Surrogate-model predictions

Calculations on B₁₃C₂(0001) on top of AuBr(001) with surrogate r2SCAN+rVV10 (remark: this method failed a lab check: work of separation) yield an interfacial work of separation of 0.49 J/m^2.
With surrogate r2SCAN+rVV10, we obtain for Ibam Ti6Ge5(010) on P4/mmm TaRu(101) an interfacial work of separation of 3.65 J/m^2.
With surrogate r2SCAN+rVV10, we obtain for TbZn(110) on top of PtSi(100) an interfacial work of separation of 3.08 J/m^2.
Calculations on TaS₂(0001) on top of rhombohedral MoS₂(0001) with surrogate r2SCAN+rVV10 (remark: this method failed a lab check: work of separation) yield an interfacial work of separation of 0.39 J/m^2.